compound & method & remark & density [g/cm^3] \\
\hline
non-crystalline ZrAlSiOx (Zr:Al:Si = 47:43:10) & ML-r²SCAN+rVV10 & a learned potential made the glass & 4.30 \\